Surrogate-model predictions

surrogate r2SCAN+rVV10 gives Ta(110) on O-ended PtCoO2(01−11) (delafossite type) (remark: this method has passed no lab check, and failed one on pairs that react) an interfacial work of separation of 4.49 J m-2.
surrogate r2SCAN+rVV10 predicts that rhombohedral RbSmS2(10-11) with an orthorhombic Ru2Si(001) overlayer (remark: this method failed a lab check: work of separation) has an interfacial work of separation of 1.17 J m-2.
surrogate r2SCAN+rVV10 gives cubic SrO(100) with a cubic K2SnCl6(100) overlayer an interfacial work of separation of 0.28 J m-2.
surrogate r2SCAN+rVV10 gives tetragonal SrWO4(112) with a body-centered tetragonal In(110) overlayer (remark: this method failed a lab check: work of separation) an interfacial work of separation of 0.46 J m-2.
surrogate r2SCAN+rVV10 predicts that cubic NdSe(100) with a tetragonal BaNb7O9(001) overlayer has an interfacial work of separation of 2 J m-2.
surrogate r2SCAN+rVV10 predicts that tetragonal K2HgO2(110) with a body-centered tetragonal In(101) overlayer (remark: this method failed a lab check: work of separation) has an interfacial work of separation of 0.63 J m-2.
surrogate r2SCAN+rVV10 predicts that monoclinic TiS3(001) with an orthorhombic FeSe2(010) overlayer has an interfacial work of separation of 0.31 J m-2.
surrogate r2SCAN+rVV10 predicts that rhombohedral AgScO2(0001) with a L21 Co2FeAl(110) overlayer (remark: this method failed a lab check: work of separation) has an interfacial work of separation of 1.98 J m-2.
surrogate r2SCAN+rVV10 gives Au(001) on MoC(10−10) (tungsten carbide type) (remark: this method has passed no lab check, and failed one on pairs that react) an interfacial work of separation of 2.76 J m-2.
surrogate r2SCAN+rVV10 gives Pnma Cr3C2(100) on Fm-3m Cu(100) an interfacial work of separation of 3.75 J m-2.
surrogate r2SCAN+rVV10 predicts that cubic BaZrO3(100) with a zinc-blende ZnTe(110) overlayer has an interfacial work of separation of 0.54 J m-2.
surrogate r2SCAN+rVV10 gives Pt(001) on Co-ended CoSi(111) (FeSi structure) (remark: this method has passed no lab check, and failed one on pairs that react) an interfacial work of separation of 4.26 J m-2.
surrogate r2SCAN+rVV10 gives Ccce AuSn4(010) on P63/mmc Tm(0001) an interfacial work of separation of 2.74 J m-2.
surrogate r2SCAN+rVV10 gives La(111) on Li-ended LiAlO2(101) (γ-LiAlO2 type) (remark: this method failed a lab check: a work of adhesion's change between two substrates) an interfacial work of separation of 0.89 J m-2.
surrogate r2SCAN+rVV10 predicts that monoclinic Nb6C5(110) with a cubic Ir(100) overlayer has an interfacial work of separation of 4.63 J m-2.
surrogate r2SCAN+rVV10 predicts that cubic NaBr(100) with an orthorhombic CoB(001) overlayer (remark: this method failed a lab check: work of separation) has an interfacial work of separation of 0.54 J m-2.
surrogate r2SCAN+rVV10 gives tetragonal BiOCl(001) with a cubic InP(100) overlayer an interfacial work of separation of 0.23 J m-2.
surrogate r2SCAN+rVV10 gives tetragonal GeO2(110) with a pyrite-type PdAs2(100) overlayer (remark: this method failed a lab check: work of separation) an interfacial work of separation of 1.08 J m-2.
surrogate r2SCAN+rVV10 predicts that Fd-3m LaNi2(100) on R-3 Pd20Te7(11-20) has an interfacial work of separation of 2.82 J m-2.
surrogate r2SCAN+rVV10 gives I4/mmm In(110) on P63/mmc Nb2AlC(10-10) an interfacial work of separation of 1.83 J m-2.
surrogate r2SCAN+rVV10 gives cubic ZrB12(100) with a D03 LaMg3(110) overlayer an interfacial work of separation of 2.94 J m-2.
surrogate r2SCAN+rVV10 predicts that cubic GeTe(110) with a hexagonal BeO(11-20) overlayer has an interfacial work of separation of 0.28 J m-2.
surrogate r2SCAN+rVV10 predicts that fcc Pt(100) with a fluorite-type PrH2(111) overlayer has an interfacial work of separation of 3.81 J m-2.
surrogate r2SCAN+rVV10 gives cubic LaMg2(111) with a tetragonal CoSn2(100) overlayer an interfacial work of separation of 2.47 J m-2.
surrogate r2SCAN+rVV10 predicts that tetragonal AgAlS2(101) with a tetragonal V8N(100) overlayer (remark: this method failed a lab check: work of separation) has an interfacial work of separation of 2.64 J m-2.
surrogate r2SCAN+rVV10 predicts that tetragonal TiAl3(101) with a hcp Er(10-11) overlayer has an interfacial work of separation of 2.92 J m-2.
surrogate r2SCAN+rVV10 gives cubic RbGeI3(110) with a cubic CuBr(110) overlayer an interfacial work of separation of 0.23 J m-2.
surrogate r2SCAN+rVV10 gives P21/c MoO2(10-1) on Pnma GdScO3(110) (remark: this method failed a lab check: work of separation) an interfacial work of separation of 1.45 J m-2.
surrogate r2SCAN+rVV10 gives P6/mmm LaZn5(0001) on Fm-3m Ir(100) an interfacial work of separation of 4.68 J m-2.
surrogate r2SCAN+rVV10 gives monoclinic Pt5Se4(001) with a cubic TiW(110) [bcc (110)] overlayer an interfacial work of separation of 3.66 J m-2.
surrogate r2SCAN+rVV10 gives P63/mmc Zn(0001) on P-421m AgYTe2(001) (remark: this method failed a lab check: work of separation) an interfacial work of separation of 0.46 J m-2.
surrogate r2SCAN+rVV10 predicts that hexagonal PrBr3(10-11) with an orthorhombic P(010) overlayer has an interfacial work of separation of 0.18 J m-2.